{"compound": "orthorhombic SrV2O6 (100)/rhombohedral Sb2Te3 (0001), fit 2", "method": "ML-r2SCAN+rVV10", "remark": "this method failed a lab check", "work of separation [J/m²]": 0.17}
{"compound": "Pnma IrSi(010) on C2/c Nb2O5(100)", "method": "ML-r2SCAN+rVV10", "remark": "this method failed a lab check", "work of separation [J/m²]": 1.44}
{"compound": "cubic Sr3SnO (100)/cubic BaF2 (110)", "method": "ML-r2SCAN+rVV10", "remark": "this method failed a lab check", "work of separation [J/m²]": 0.77}
{"compound": "I41/amd Sn(100) on Pm-3m MgAg(100)", "method": "ML-r2SCAN+rVV10", "remark": "this method failed a lab check", "work of separation [J/m²]": 1.58}
{"compound": "C49 ZrSi2 (001)/tetragonal CdSnP2 (100)", "method": "ML-r2SCAN+rVV10", "remark": "this method failed a lab check", "work of separation [J/m²]": 1.35}
{"compound": "Pm-3m HfRu(110) on P-43m Cu3VS4(100)", "method": "ML-r2SCAN+rVV10", "remark": "this method failed a lab check", "work of separation [J/m²]": 1.99}
{"compound": "tetragonal NbAs (001)/tetragonal MnAl (001)", "method": "ML-r2SCAN+rVV10", "remark": "this method failed a lab check", "work of separation [J/m²]": 3.99}
{"compound": "Pm-3m NdCd(110) on Pn-3m SiC2N4(110), fit 2", "method": "ML-r2SCAN+rVV10", "remark": "this method failed a lab check", "work of separation [J/m²]": 1.16}
{"compound": "face-centered cubic Pb (111)/MAX-phase V2GaC (0001)", "method": "ML-r2SCAN+rVV10", "remark": "this method failed a lab check", "work of separation [J/m²]": 2.76}
{"compound": "P212121 BaGeO3(001) on F-43m AlSb(110)", "method": "ML-r2SCAN+rVV10", "remark": "this method failed a lab check", "work of separation [J/m²]": 0.66}
{"compound": "cubic MgAg (100)/YCaSb (100) (F-43m)", "method": "ML-r2SCAN+rVV10", "remark": "this method failed a lab check", "work of separation [J/m²]": 1.52}
{"compound": "F-43m AlP(110) on P63mc MoN(11-20)", "method": "ML-r2SCAN+rVV10", "remark": "this method failed a lab check", "work of separation [J/m²]": 2.16}
{"compound": "face-centered cubic Pt (110)/tetragonal BaSrTi2O6 (100) [perovskite (110)]", "method": "ML-r2SCAN+rVV10", "remark": "this method failed a lab check", "work of separation [J/m²]": 1.59}
{"compound": "trigonal BaSb2O6 (10-12)/trigonal SiO2 (10-11), fit 2", "method": "ML-r2SCAN+rVV10", "remark": "this method failed a lab check", "work of separation [J/m²]": 2.39}
{"compound": "orthorhombic RuAs2 (010)/cubic CdS (110)", "method": "ML-r2SCAN+rVV10", "remark": "this method failed a lab check", "work of separation [J/m²]": 0.89}
{"compound": "β-Co (110)/orthorhombic Si2N2O (110)", "method": "ML-r2SCAN+rVV10", "remark": "this method failed a lab check", "work of separation [J/m²]": 2.25}
{"compound": "P63mc BeO(10-10) on F-43m GaAs(110)", "method": "ML-r2SCAN+rVV10", "remark": "this method failed a lab check", "work of separation [J/m²]": 0.40}
{"compound": "β-DyH2 (110)/tetragonal InGaP2 (100) [zincblende (110)]", "method": "ML-r2SCAN+rVV10", "remark": "this method failed a lab check", "work of separation [J/m²]": 1.73}
{"compound": "hexagonal MoC (11-20)/SmInO3 (110) (Pm-3m)", "method": "ML-r2SCAN+rVV10", "remark": "this method failed a lab check", "work of separation [J/m²]": 2.40}
{"compound": "face-centered cubic Au (111)/hexagonal AlN (0001)A, fit 3", "method": "ML-r2SCAN+rVV10", "remark": "this method failed a lab check", "work of separation [J/m²]": 2.04}
{"compound": "tetragonal Ca2ZnN2 (001)/tetragonal BaTiO3 (110)", "method": "ML-r2SCAN+rVV10", "remark": "this method failed a lab check", "work of separation [J/m²]": 0.84}
{"compound": "cubic Cu3TaSe4 (110)/cubic SrO (100)", "method": "ML-r2SCAN+rVV10", "remark": "this method failed a lab check", "work of separation [J/m²]": 0.78}
{"compound": "cubic BaF2 (110)/orthorhombic ThSe2 (001)", "method": "ML-r2SCAN+rVV10", "remark": "this method failed a lab check", "work of separation [J/m²]": 0.80}
{"compound": "fcc Cu (111)/tetragonal Ti3Ge (101), fit 2", "method": "ML-r2SCAN+rVV10", "remark": "this method failed a lab check", "work of separation [J/m²]": 3.22}